Estimates for ideal, clean interfaces

Formula; Functional; Interfacial work of separation [J/m2]
Hf3Si2 (110) deposited on Nb3Pt (110); estimated r2SCAN+rVV10; 5
Pt2Si3 (0001) deposited on ZrPtGe (001); estimated r2SCAN+rVV10; 3.32
Bi4Se3 (0001) deposited on Gd2BiO2 (101); estimated r2SCAN+rVV10; 0.56
Pt3Ge (112) deposited on Cr5B3 (001); estimated r2SCAN+rVV10; 4.75